Machine-learning estimates, not calculations

When Co interstitial migration in hexagonal lanthanum(III) oxide (q=+3) is calculated with ML-estimated DFT (r2SCAN), the migration barrier is 1.4 eV.
We ran surrogate hybrid DFT (HSE06) on Sb migration by the interstitial mechanism in ZrO2 (P42/nmc) (tetragonal, charge +5) and found that its migration barrier is 2.91 eV.
When Mo migration by the interstitial mechanism in TiO2 (P42/mnm) (rutile, charge +2) is calculated with ML-estimated DFT (r2SCAN), the migration barrier is 1.67 eV.
When S migration by the vacancy mechanism in Cu (Fm-3m) (fcc, on Cu's site, paired with a vacancy of Cu) is calculated with ML-predicted DFT (r2SCAN), the migration barrier is 0.75 eV.
We ran ML-estimated DFT (r2SCAN) on P-vacancy-assisted migration of P-site O in zinc blende gallium(III) phosphide (q=+2) and found that its migration barrier is 2.59 eV.
When Pd interstitial migration in rhombohedral yttrium oxide fluoride (q=0) is calculated with ML-estimated DFT (r2SCAN), the migration barrier is 1.29 eV.
We ran estimated DFT (r2SCAN) on Ni migration by the interstitial mechanism in AlN (P63mc) (wurtzite, charge +1) and found that its migration barrier is 0.99 eV.
We ran surrogate DFT (r2SCAN) on Se-vacancy-assisted migration of Se-site S in zinc blende ZnSe (q=0) and found that its migration barrier is 2.2 eV.
When Si-vacancy-assisted migration of Si-site Co in 4H-carborundum (q=+3) is calculated with estimated DFT (r2SCAN), the migration barrier is 5.29 eV.
When O-vacancy-assisted migration of O-site N in zircon-type hafnium orthosilicate (q=+3) is calculated with estimated DFT (r2SCAN), the migration barrier is 2.22 eV.
When Al migration by the interstitial mechanism in GaAs (F-43m) (zinc-blende, charge 0) is calculated with surrogate hybrid DFT (HSE06), the migration barrier is 1.23 eV.
When I migration by the vacancy mechanism in GeO2 (P3121) (α-quartz, on O's site, paired with a vacancy of O, charge +1) is calculated with surrogate DFT (r2SCAN), the migration barrier is 3.43 eV.
When Y-vacancy-assisted migration of Y-site W in bixbyite yttrium(III) oxide (q=-2) is calculated with ML-estimated hybrid DFT (HSE06), the migration barrier is 3.19 eV.
When Zr interstitial migration in garnet Y<sub>3</sub>Al<sub>5</sub>O<sub>12</sub> (q=+4) is calculated with ML-predicted DFT (r2SCAN), the migration barrier is 1.67 eV.
When Mg migration by the interstitial mechanism in HfO2 (P21/c) (monoclinic, charge 0) is calculated with estimated DFT (r2SCAN), the migration barrier is 2.32 eV.
We ran ML-predicted DFT (r2SCAN) on O interstitial migration in wurtzite gallium(III) nitride (q=-2) and found that its migration barrier is 1.65 eV.
When Pd interstitial migration in diamond-cubic germanium (q=+1) is calculated with estimated hybrid DFT (HSE06), the migration barrier is 0.17 eV.
When As migration by the vacancy mechanism in C (Fd-3m) (diamond-cubic, on C's site, paired with a vacancy of C, charge +1) is calculated with ML-DFT (r2SCAN), the migration barrier is 9.35 eV.
When Be migration by the interstitial mechanism in ZnS (F-43m) (zinc-blende, charge +2) is calculated with surrogate hybrid DFT (HSE06), the migration barrier is 0.87 eV.
When Be-vacancy-assisted migration of Be-site Ta in wurtzite beryllia (q=-2) is calculated with ML-predicted hybrid DFT (HSE06), the migration barrier is 2.44 eV.
We ran surrogate DFT (r2SCAN) on Mn interstitial migration in zinc blende ZnTe (q=+2) and found that its migration barrier is 0.62 eV.
We ran surrogate DFT (r2SCAN) on C-vacancy-assisted migration of C-site vanadium in rock salt tantalum monocarbide and found that its migration barrier is 4.06 eV.
When N-vacancy-assisted migration of N-site Ga in rock salt titanium mononitride is calculated with ML-estimated DFT (r2SCAN), the migration barrier is 3.57 eV.
We ran ML-DFT (r2SCAN) on Mo interstitial migration in θ-aluminium oxide (q=+1) and found that its migration barrier is 0.61 eV.